Estimates, from a fitted model

# ML-estimated thermal conductivity λ [W/(cm K)]; ML-estimated temperature of fusion [K]; ML-estimated bulk modulus [GPa]; ML-estimated volume per atom V₀ [Å³ per atom]; ML-estimated rigidity modulus [GPa]
Al3EuSr4O10: 0.026, 2100, 113, 14.0, 57
AlInAs2: 0.080, 1400, 68, 25, 34.9
Sr0.94Pb0.06O (Fm-3m, No. 225): 0.033, 2400, 92, 17.3, 55
Hg3Ge3H12I9N7: 0.010, 600, 16.4, 21, 7.7
InNd3Na3B3S12: 0.010, 1100, 36.5, 22, 19.0
HoCd: 0.20, 1500, 62, 25, 29.8
CsAgI2: 0.0026, 700, 13.6, 41, 5.5
V4AlO8: 0.046, 1900, 217, 9.9, 84
Ga2Ba2GeO7: 0.023, 1800, 90, 15.8, 39.3
In2Rh3Se2 (R-3m, No. 166): 0.12, 1300, 98, 18.6, 49.2
Tb0.05Ce1.95O3: 0.030, 2500, 113, 16.3, 51
Eu3As2Se8: 0.009, 1100, 41.6, 26, 18.3
SnSe5: 0.011, 660, 21.6, 27, 13.1
NiZn4Ba2GeP6: 0.015, 1400, 65, 21, 38.8
Bi2Re3Fe11O30: 0.033, 1400, 132, 11.8, 50
MoNiBi: 0.09, 1300, 129, 17.7, 52
Si3As4Pd: 0.066, 1100, 88, 20, 40.1
Tb4BaSe7: 0.010, 1900, 62, 27, 30.8
Au3Bi2K3O9: 0.016, 1000, 42.5, 17.7, 19.7
PbFBr0.09I0.91: 0.0055, 750, 27.9, 26, 11.7
BaPF7: 0.017, 700, 40.1, 13.8, 18.7
FeHfNi2: 0.25, 1600, 162, 13.4, 65
Co3Tb2P5: 0.13, 1700, 127, 14.9, 87
HfCoGa: 0.073, 1700, 151, 15.4, 74